Output of a DFT surrogate for real and hypothetical materials (not simulated directly):

Calculations on rhombohedral Ra3Mn2O8 in R-3m with ML-r²SCAN+rVV10 yield an average electron effective mass of 4.0 m₀.

With ML-r²SCAN+U, we obtain for CuNi2SeO6 in P-1 an effective mass of holes of 5.7 m₀.

Calculations on the (110) surface plane of Ruddlesden-Popper Ba4Pb3O10 (from the bulk band edges) with ML-HSE06 yield a VBM depth below vacuum of 6.64 eV.

With ML-r²SCAN with hybrid band edges, we obtain for amorphous Tb2Ba2O5 on GaN (remark: a learned potential made the glass; this method failed a lab check; 4f levels left out) an electron injection barrier of 1.18 eV.

With ML-r²SCAN+rVV10, we obtain for trigonal NdTeAs3Pd3Se10 in P3 a formation energy of -0.48 eV atom⁻¹.

With ML-r²SCAN+rVV10, we obtain for amorphous In51Sn39Ge10 oxide (remark: a learned potential made the glass) a Young's modulus (Y) of 112 GPa.

Calculations on monoclinic CsAlF4 in P2_1 with ML-HSE06 yield a predicted electronic band gap of 9.17 eV.

With ML-HSE06, we obtain for tetragonal ordered Na3Li3Mo0.5W0.5N4 in P4_2/nmc a predicted electronic band gap of 3.23 eV.

With ML-r²SCAN, we obtain for Ni and Si on each other's sites in Fe2Ni8Si in R-3m (charge: 0) an energy cost of swapping two nearby atoms of 0.12 eV.

With ML-r²SCAN+rVV10, we obtain for the (011) surface plane of orthorhombic Ba3FeS5 in Pnma a γ_surf of 0.55 J m-2.

Calculations on BiGaO3(001) [Pcca] covered by NbN(100) [Fm-3m] with ML-r²SCAN+rVV10 with HSE06 band edges (remark: this method failed a lab check) yield a barrier height Φ_Bn of 0.32 eV.

With ML-RPBE, we obtain for the (100) surface plane of cubic Pu2Bi3Pd3Se in P2_13 a RPBE-calculated hydrogen adsorption energy ΔE_H* of 0.11 eV.

With ML-HSE06 + SOC, we obtain for the In0.625Ga0.375As0.0625P0.9375/In0.375Al0.625As0.5P0.5 heterojunction, pseudomorphic on GaAs(110) (remark: this method failed a lab check) a valence band offset E_v(In0.625Ga0.375As0.0625P0.9375) − E_v(In0.375Al0.625As0.5P0.5) of 0.13 eV.

Calculations on CaPdF6(01-12) [R-3] on a HfO2(100) [P4_2/nmc] substrate, coincidence cell 2 with ML-r²SCAN+rVV10 (remark: this method failed a lab check) yield an ideal work of separation of 0.93 J m-2.

With ML-r²SCAN+rVV10, we obtain for Co(0001)/MgAl2O4(001) (remark: this method failed a lab check) an ideal work of separation of 0.89 J m-2.

With ML-r²SCAN+rVV10, we obtain for triclinic AgSb2F12 in P-1 (remark: without LO-TO splitting) a maximum zone-center phonon frequency (no LO-TO splitting) of 693 1/cm.